Machine-learning estimates

With ML-r2SCAN, we obtain for the C_Ga + Ga_C antisite pair in NbVGaC [P6̄m2, No. 187] (charge: 0) an energy cost of swapping two nearby atoms of 4.26 eV.
With ML-r2SCAN, we obtain for Sc₅Ru₄Mg [P4/mmm, No. 123] a bulk modulus B of 107 GPa.
With ML-r2SCAN, we obtain for CsSc₃Zr₂N₆ [P6₃/mmc, No. 194] an electron band mass of 0.50 m₀.
With ML-r²SCAN+rVV10 with HSE06 band edges, we obtain for the TiN (110)/α-In₂Se₃ monolayer (octahedral In down) contact (remark: this method failed a lab check) a Schottky barrier to the conduction band of -0.15 eV.
Calculations on GdFe₂Ni₄Pt₆ [I4/mmm, No. 139] with ML-r2SCAN yield a G of 80 GPa.
Calculations on ZnMoTeO₆ [P2₁2₁2, No. 18] with ML-r²SCAN+rVV10 yield an electron band mass of 1.99 m₀.
With ML-r2SCAN, we obtain for Ca3InTe4 [P4/nmm] a bulk modulus B of 39.6 GPa.
Calculations on Si (110)/AgAlSe₂ (103) with ML-r²SCAN+rVV10 with HSE06 band edges yield a barrier height for holes going from Si to AgAlSe₂ of 0.98 eV.
Calculations on Ca5Ge2N6 [I-4] with ML-HSE06 yield a clamped-ion dielectric permittivity ε(∞) of 4.89.
With ML-r2SCAN, we obtain for Al₂Ni₂Pd₅Pt₇ [P4/m, No. 83] a bulk modulus B of 217 GPa.
Calculations on Ba₂HfS₄ (001)/CuInSe₂ (110) with ML-r²SCAN+rVV10 with HSE06 band edges yield a barrier height for holes going from Ba₂HfS₄ to CuInSe₂ of -0.98 eV.
With ML-r2SCAN, we obtain for the (130) surface plane of KEr₂CuSe₄ [Cmcm, No. 63] (remark: 4f levels left out) a VBM depth below vacuum of 4.52 eV.
Calculations on a native Sn interstitial in Zr₃SnO₈ [P1̄, No. 2] with ML-HSE06 (remark: further charges may be stable) yield an ε(+/0) − Ev of 3.74 eV.
With ML-HSEsol, we obtain for K3Ca6InBi4P2 [Ibam] a clamped-ion dielectric permittivity ε(∞) of 7.88.
Calculations on O vacancy in PbV2O6 [Pnma] with ML-DD-RSH-CAM (remark: further charges may be stable) yield an ε(+/0) − Ev of 3.43 eV.
Calculations on the (10-110) surface of In5CN4 [R-3m] with ML-r2SCAN yield a ΔE_OH* (r2SCAN) of -0.46 eV.